# Properties predicted by machine learning for possibly hypothetical materials (not first-principles results)

## InAlTeO6 (P-31c), F_{i}
an ML model of the study of a defect (r2SCAN, against HSE06's band edges) results
remark: further charges may be stable
mid-gap defect formation energy in the most favourable chemical-potential limit: 4.3 eV

## AmBr3 (Pm)
ML-r2SCAN+rVV10 results
estimated bandgap: 0.1 eV

## Na2CdNiF6 (P2_1/c)
ML-r2SCAN+U results
valence-band hole effective mass: 4 m0

## iridium (Ir) (Fm-3m), manganese dissolved at low concentration
ML-r²SCAN results
solution enthalpy referenced to the pure solute element: -0.9 eV

## V(110) on a VN(001) (rock salt type) substrate
ML-r2SCAN+rVV10 results
remark: this method failed a lab check
interfacial cleavage energy: 3.7 J/m²

## Th7P2Si11 (Pm)
ML-r²SCAN results
rigidity modulus: 58 GPa

## a-Sn0.73Ga0.14Zn0.13O1.8
ML-r2SCAN+rVV10 results
remark: a learned potential made the glass
gravimetric density: 6.4 g/cm³

## Ac5O4F7 (C2)
ML-r²SCAN results
valence-band hole effective mass: 4 m0

## HfZr2GeO8 (I-42m), (100) face
ML-r²SCAN results
surface energy σ: 1.5 J/m²

## YTiAg (P4/nmm)
ML-r²SCAN results
Drude plasma frequency: 2.8 eV

## BaC2 (C2/c), (31-1) surface, from the bulk band edges
ML-r²SCAN results
ionization potential: 4.7 eV

## HfGe/In2AsP(110) interface
ML-r2SCAN with HSE06 band edges results
remark: this method failed a lab check
Schottky barrier Φn: -0.1 eV

## a-Ge0.7La0.27Ta0.03OxNy (N/(N+O) = 0.31)
ML-HSE results
remark: a learned potential made the glass
estimated Eg (with band tails): 3.8 eV

## cubic GeTe(110)/tetragonal BiOF(001) heterojunction
ML-r2SCAN+rVV10 with HSE06 band edges results
VBO (film relative to the substrate): 3.6 eV

## 1L-arsenene in contact with Zr(0001)
ML-r2SCAN+rVV10 with HSE06 band edges results
remark: this method failed a lab check
Schottky barrier Φn: 1.1 eV

## Ba2(CN2)F2 (P-3m1), (0001) face
ML-r²SCAN results
ionization potential: 4.7 eV

## ZnSiS18 (P212121)
ML-HSE results
estimated bandgap: 3.1 eV

## orthorhombic PbO(100) covered by orthorhombic Ni2Ge(001)
ML-r2SCAN+rVV10 results
remark: this method failed a lab check
work of separation (WoS): 0.9 J/m²

## Al8Fe6Cu7Sn (F-43m)
ML-GGA-PBEsol results
room-temperature resistivity: 43 μΩ cm

## monolayer MoTe2 on NbSe2
ML-r2SCAN+rVV10 with HSE06 band edges results
remark: this method failed a lab check
Schottky barrier Φn: 1.4 eV

## Rb2CaF4 (I4/mmm), (100) face
ML-r²SCAN results
surface energy σ: 0.4 J/m²

## Mg2RhCu3 (P6_3/mmc)
ML-r²SCAN results
Drude plasma frequency: 4.9 eV

## cubic BeSe(100) covered by cubic AgBr(100)
ML-r2SCAN+rVV10 results
remark: this method failed a lab check
work of separation (WoS): 0.8 J/m²

## amorphous B64Sr25Co11 oxide
ML-r2SCAN with HSE06's shift results
remark: a learned potential made the glass; this method failed a lab check
estimated band gap energy by the Tauc method: 4.8 eV

## iron (Fe) (P6_3/mmc), (10-10) face
an ML model of the study of adsorption in HSE06 (starting from r2SCAN's structures) results
HSE06 adsorption energy of OH: -0.8 eV

## amorphous Al51Si40Zr9 oxide
ML-r²SCAN results
remark: a learned potential made the glass
εs: 7.0

## SrV3NF4 (Pmma)
ML-r²SCAN results
estimated bandgap: 0.0 eV

## a-Hf0.54Si0.46OxNy (N/(N+O) = 0.14)
ML-r2SCAN+rVV10 results
remark: a learned potential made the glass
modulus of elasticity: 118 GPa

## monoclinic ScTaO4(110)/cubic BaSnO3(110) heterojunction, coincidence cell 2
ML-r2SCAN+rVV10 with HSE06 band edges results
VBO (film relative to the substrate): -0.3 eV

## Al0.25Ga0.75As0.5P0.5/In0.5625Al0.4375P on GaAs(001)
ML-HSE06 with spin–orbit coupling results
remark: this method failed a lab check
CBO (second layer relative to the first layer): 0.0 eV

## BaAuF5 (P2_1)
ML-r²SCAN results
rigidity modulus: 13 GPa

## C18H14Cl2N2Zn (P-1), (100) face
ML-r2SCAN+rVV10 results
surface energy σ: 0.1 J/m²